Surrogate-model predictions

cubic GaN (110) grown on PbTe (110) was studied in ML-predicted r2SCAN+rVV10, where its work of separation equals 1 J/m².
Within ML-predicted r2SCAN+rVV10, Be (0001) grown on Zn2SnO4 (101) [spinel (111)] (remark: this method failed a lab check: work of separation) is found to have a work of separation of 2.39 J/m².
P63/mmc Ti2GaC(0001) on P42/mnm Ti2N(110) was studied in ML-predicted r2SCAN+rVV10, where its work of separation equals 3.48 J/m².
I4/mcm W5Si3(110) on Cmcm CaSO4(001) was studied in ML-predicted r2SCAN+rVV10 (remark: this method failed a lab check: work of separation), where its work of separation equals 0.69 J/m².
Nb5Se4 (110) grown on V2GaC (0001) was studied in ML-predicted r2SCAN+rVV10, where its work of separation equals 2.77 J/m².
P63/mmc Ru(10-10) on C2/m NbSb2(20-1) was studied in ML-predicted r2SCAN+rVV10, where its work of separation equals 3.23 J/m².
I-4 Zr3Te(100) on Fm-3m Pt(100) was studied in ML-predicted r2SCAN+rVV10, where its work of separation equals 4.79 J/m².
Ni3C (11-23) grown on Ni2Ge (001) was studied in ML-predicted r2SCAN+rVV10, where its work of separation equals 3.81 J/m².
Within ML-predicted r2SCAN+rVV10, cubic PbTiO3 (100) grown on Cu2CdSiTe4 (001) is found to have a work of separation of 0.63 J/m².
Within ML-predicted r2SCAN+rVV10, CoGa (110) grown on NaBr (110) (remark: this method failed a lab check: work of separation) is found to have a work of separation of 0.63 J/m².
Pnma PtGe(001) on P42/mnm MgF2(100) was studied in ML-predicted r2SCAN+rVV10 (remark: this method failed a lab check: work of separation), where its work of separation equals 0.25 J/m².
Within ML-predicted r2SCAN+rVV10, I41/amd Sn(110) on P3121 Te(10-10) (remark: this method failed a lab check: work of separation) is found to have a work of separation of 0.53 J/m².
Within ML-predicted r2SCAN+rVV10, P-6m2 MoC(11-20) on Pm-3m ZrIr3(110) is found to have a work of separation of 5.1 J/m².
DyH2 (111) grown on cubic C (111) was studied in ML-predicted r2SCAN+rVV10 (remark: this method failed a lab check: work of separation), where its work of separation equals 3.65 J/m².
PdGe (111) grown on Nb3B4 (101) was studied in ML-predicted r2SCAN+rVV10, where its work of separation equals 3.53 J/m².
W(110) on Ta-ended Ta2N(10−11) (ε-Fe2N structure) was studied in ML-predicted r2SCAN+rVV10 (remark: this method has passed no lab check, and failed one on pairs that react), where its work of separation equals 5.07 J/m².
Li (110) grown on Ti2GaN (10-11) was studied in ML-predicted r2SCAN+rVV10, where its work of separation equals 1.77 J/m².
Ti4O5 (100) grown on AgBr (100) was studied in ML-predicted r2SCAN+rVV10 (remark: this method failed a lab check: work of separation), where its work of separation equals 1.51 J/m².
Within ML-predicted r2SCAN+rVV10, RuAl(110) on CaSnO3(001) (orthorhombic perovskite structure) (remark: this method failed a lab check: a work of adhesion's change between two substrates) is found to have a work of separation of 2.22 J/m².
Ni3P (100) grown on HfB2 (10-11) was studied in ML-predicted r2SCAN+rVV10, where its work of separation equals 4.08 J/m².
Bi2O2Te (112) grown on BaMoO4 (101) was studied in ML-predicted r2SCAN+rVV10, where its work of separation equals 0.66 J/m².
Within ML-predicted r2SCAN+rVV10, Nb (110) grown on CuAlS2 (101) (remark: this method failed a lab check: work of separation) is found to have a work of separation of 2.26 J/m².
Within ML-predicted r2SCAN+rVV10, I4/m Nb5Se4(100) on P63/mcm Zr5Ge3(10-10) is found to have a work of separation of 1.59 J/m².
Within ML-predicted r2SCAN+rVV10, Pm-3m HoRh(100) on P63/mmc Zr(0001) is found to have a work of separation of 4.49 J/m².
Within ML-predicted r2SCAN+rVV10, ScPt3 (100) grown on TaN (11-20) (P-62m) is found to have a work of separation of 2.92 J/m².
Within ML-predicted r2SCAN+rVV10, P4/mmm NbIr(110) on P6/mmm LaZn5(10-10) is found to have a work of separation of 3.49 J/m².
Pm-3m TiRu(111) on P42/mnm FeGa3(111) was studied in ML-predicted r2SCAN+rVV10 (remark: this method failed a lab check: work of separation), where its work of separation equals 4.24 J/m².
Ag (100) grown on Nb6C5 (11-1) was studied in ML-predicted r2SCAN+rVV10, where its work of separation equals 2.37 J/m².
Within ML-predicted r2SCAN+rVV10, I41md TaAs(103) on P213 PdGa(100) is found to have a work of separation of 1.76 J/m².
Within ML-predicted r2SCAN+rVV10, P21/c Pt5Se4(001) on Pm-3m TiTc(100) is found to have a work of separation of 2.88 J/m².
Within ML-predicted r2SCAN+rVV10, LaMg3 (111) grown on CoGa3 (111) is found to have a work of separation of 2.64 J/m².
Within ML-predicted r2SCAN+rVV10, Zr5Al3C (0001) grown on Be (0001) is found to have a work of separation of 3.17 J/m².